Machine-learning estimates, not calculations

Crystal	System	Method	Result
wurtzite AlN	one Mn atom in place of a host Al atom with the Mn-on-Al substitution as its nearest neighbour	ML-HSE06	stabilization energy of the pair in Mn_Al(-1) + Mn_Al(0) → Mn_Al–Mn_Al(-1) 0.44 eV
α-quartz SiO2	Al-on-Si substitution in the first coordination shell of one N atom in place of a host O atom	ML-estimated HSE06	binding energy (positive if they attract) (Fermi level at mid-gap) -0.3 eV
zinc-blende CdTe	vacancy-mediated Ti_Cd (V_Cd partner) carrying total charge -2	surrogate r2SCAN	migration energy 1.34 eV
Si	Sb on Si moving with a neighbouring V_Si in charge state 0, diamond-cubic	ML-predicted r2SCAN	kinetic barrier to long-range diffusion 1.28 eV